{"formula": "ordered Ge0.625Sn0.375", "sg": "#140", "case": "(211) facet", "xc": "ML-r2SCAN", "workfunction [eV]": 4.45}
{"formula": "Ti5Mg3C", "sg": "P63/mcm", "case": "(0001) surface", "xc": "ML-r2SCAN+rVV10", "workfunction [eV]": 3.93}
{"formula": "Lu5BO4", "sg": "#87", "case": "(110) facet", "xc": "ML-r2SCAN", "workfunction [eV]": 2.41}
{"formula": "Cu8ORh3", "sg": "P2/m", "case": "(111) surface", "xc": "ML-r2SCAN", "workfunction [eV]": 4.92}